Estimates, from a fitted model

ML-estimated ionisation energy [eV]
CoFMgSe [P4/nmm] | 5.43
Be2Sb2Sr | 4.04
BaFPdSe | 4.33
Cl6Cs4Mg | 6.71
Al0.2Ga0.8Sb | 4.91
Te3Y2 | 5.26
Be0.95Cd0.05S | 7.19
Tl2Sb5F21 | 8.54